Learned estimates of DFT results for real and hypothetical materials (not first-principles results).

## NiZrGeAs in P4/nmm, #129
ML-r²SCAN results
transport spin polarization P<sub>t</sub>: 11 %

## LaFeIr4 in P-6m2
ML-r²SCAN results
transport spin polarization P<sub>t</sub>: 5 %